Neural-network predictions for materials that may not exist (not first-principles results)

crystal & symmetry & case & theory & remark & result \\
\hline
CrFeO₃ & Pna2₁ & - & ML-r2SCAN+U, with HSE06's ε∞ & - & static dielectric constant ε0 15.7 \\
Mo₃Si/Ge(100) interface & - & - & ML-DFT (r2SCAN) & - & areal energy density of the interface 1.52 J/m^2 \\
Ga(010) coating on NbC(110) & - & - & ML-r2SCAN+rVV10 & this method failed a lab check & work of interfacial separation per unit area 2.98 J/m^2 \\
SnAg₂Te₃ & Imm2 & Ag/Sn site exchange, charge: 0 & ML-r2SCAN+rVV10 & - & antisite pair formation energy (nearby sites) 0.96 eV \\
Pd₃Zn in contact with ZrO₂ & - & - & ML-DFT (r2SCAN) & a learned potential made the glass; this method failed a lab check & effective workfunction Φ_eff 4.66 eV \\
TiPb₁₅O₁₇ (010) surface & Pmm2 & from the bulk band edges & ML-DFT (r2SCAN) & - & E_vac − E_VBM 4.83 eV \\
interface of LaScO₃ with PbTiO₃, pseudomorphic on PbZr₀.₂₅Sn₀.₇₅O₃(001) & - & - & an ML model of a dielectric-dependent hybrid + spin-orbit coupling & this method failed a lab check & conduction band step from the first layer to the second layer -2.73 eV \\
C₂₈H₁₈N₆O₁₀Al₂ & P1̄ & - & ML-r2SCAN+rVV10 & - & effective mass of holes 11.4 m_0 \\